According to ML-r²SCAN+U+rVV10, VTl2Br5Cl in Cm (remark: without LO-TO splitting) has a highest-frequency Γ mode without LO–TO splitting of 331 1/cm.